Read every value below as a machine-learned estimate of what the stated method would give, not as a calculation or measurement. Some random noise has been added.

Evaluating the full dissociation energy (cost of separating the cluster into a vacancy and individual dopants, all neutral) for the vacancy-centred C4V cluster in germanium with ML-predicted HSE06 gives 0.78 eV.
When the Sn_Ge substitutional defect at the interface of Ge(001) with an overlayer of SrSi (remark: an idealized interface) is treated with ML-predicted r2SCAN, the interfacial dopant segregation energy is about -0.1 eV.
The table lists the ML-predicted HSE06 neutral-pair binding energy (positive when the pair is more stable than its separate neutral parts) for substitutional Ti on the W site and substitutional Ta on the W site on neighbouring sites in monolayer WS2 as about 0.9 eV.
The minimum segregation energy (interface minus semiconductor interior, at the most favourable site) for an interface between LaGe (relaxed from COD 7222537) and Si(110) containing substitutional P on the Si site (remark: an idealized interface), according to ML-predicted r2SCAN, is -1.3 eV.
Modelling the Li/SiGe(110) heterointerface hosting a substitutional Sn atom (remark: an idealized interface) with ML-predicted r2SCAN, one finds that the segregation energy (best interface site versus semiconductor bulk, negative values favour pile-up) is -0.6 eV.
The ML-predicted HSE06 number for the defect-pair binding energy (all species neutral, positive for attraction) of the nearest-neighbour pair of Pt at an interstitial site and a single Fe interstitial in SiGe (F-43m) is 1.2 eV.
This section concerns a layer of Pd(001) on a substrate of rutile-type SnO2(101) with 6.8 atoms of F per square nanometre sandwiched between them (remark: this method failed a lab check: a work of adhesion's change between two substrates), whose relaxed interfacial work of separation in ML-predicted r2SCAN+rVV10 is about 2.09 J/m².
Modelling an overlayer of Cr(110) on ZrN(110) (rock salt structure) with N at an areal density of 2.3 nm^-2 at the buried interface (remark: not checked against measurements) with ML-predicted r2SCAN, one finds that the relaxed work of adhesion is 3.73 J/m2.
The ML-predicted r2SCAN relaxed adhesion energy (work per area to split the interface, minimized over which surface keeps the impurity) for Ag(001) deposited over H at a coverage of 1 ML on ζ-Fe2N-type Mo2C(111) (remark: not checked against measurements) is 1.3 J/m².
For the trapping energy (energy released when the neutral cluster binds one more neutral interstitial) of germanium containing interstitial Cl attached to a vacant site bordered by three Zn in substitutional positions, ML-predicted HSE06 yields about 4.55 eV.
We report the ML-predicted HSE06 interstitial-to-cluster binding energy for a vacancy with one As on neighbouring lattice sites in germanium after capturing an extra Zr atom between lattice sites (remark: all defects neutral) as 2.8 eV.
For the Ti interstitial with La on the B sublattice as its nearest neighbour in BN (F-43m), ML-predicted HSE06 gives the neutral complex binding energy as 1.55 eV.
For an interface holding 5.7e14 F atoms per square centimetre between Cu(001) and VSi-ended V3Si(001) (A15 structure) (remark: this method has passed no lab check, and failed one on pairs that react), ML-predicted r2SCAN+rVV10 gives the relaxed film-substrate work of separation as 1.0 J/m².
We consider the Au_i defect with interstitial Co as its nearest neighbour in C, for which the ML-predicted HSE06 pair stabilization energy (energy saved by combining two neutral defects into a neutral complex) is about 3.71 eV.
The value we adopt for the ML-predicted r2SCAN segregation energy of an extra Ni atom between lattice sites where Pt (fcc) meets Si(001) (remark: an idealized interface) is -0.94 eV.
For Ta-ended tungsten carbide-type TaN(10-12) coated with Cr(110), with an amount of H equivalent to 0.38 ML at the boundary (remark: not checked against measurements), the ML-predicted r2SCAN work of separation is 3.3 J/m2.
In the case of substitutional Ga where PdGe meets Si(001) (remark: an idealized interface), the segregation energy (minimum dopant energy over interface sites minus its energy within the semiconductor) from ML-predicted r2SCAN is -0.9 eV.
